| formula | space group | functional | remark | result |
|---|---|---|---|---|
| Cr$_{4}$Nd$_{2}$Sr$_{2}$O$_{11}$ | #65 | ML-r²SCAN+U | - | elastic shear modulus 100 GPa |
| Fe$_{7}$NbMn$_{7}$YB$_{11}$ | #69 | ML-GGA-PBEsol | - | bulk modulus K 257 GPa |
| Ga$_{4}$In$_{10}$Na$_{2}$Te$_{3}$Se$_{13}$ | #1 | ML-r²SCAN+rVV10 | - | hole effective mass m$_{h}$* 1.2 m0 |
| Cu$_{3}$La$_{4}$Si$_{2}$Se$_{8}$S$_{2}$ | #166 | ML-r²SCAN | - | elastic shear modulus 26 GPa |
| VNi3P3 | Cmc21 | ML-r²SCAN | - | α$_{V}$/3 at room temperature 11 ppm/K |
| a-La$_{0.52}$Sr$_{0.48}$O$_{x}$ | - | ML-r²SCAN+rVV10 | a learned potential made the glass | volumetric mass density 5.3 g/cc |
| Ir3Ni on amorphous Al2O3 | - | ML-r²SCAN | a learned potential made the glass | unrelaxed work of separation 1.5 J m-2 |
| TeO$_{2}$(101)/InP(110) heterostructure | - | ML-r²SCAN+rVV10 with HSE06 band edges | - | band offset VBM(TeO$_{2}$) − VBM(InP) -1.8 eV |